Estimates from a network trained on simulations for real and hypothetical materials (not calculations).

We ran ML-DFT (r2SCAN) on a (011)-oriented orthorhombic AsAuZr surface (#59) and found that its electron work function is 4.60 eV.